Values estimated by a neural network (not calculations)

CaLuZn [C2/m, No. 12] | ML-r²SCAN | ε_2 at 2 eV excluding the intraband (Drude) term 12.4